{"formula": "CrNiC", "sg": "Pmm2", "xc": "ML-DFT-r2SCAN", "cohesive energy of the solid [eV/atom]": 5.13}
{"formula": "orthorhombic SiTeO₅", "sg": "#62", "xc": "ML-r2SCAN+rVV10", "stiffness matrix element C33 [GPa]": 196}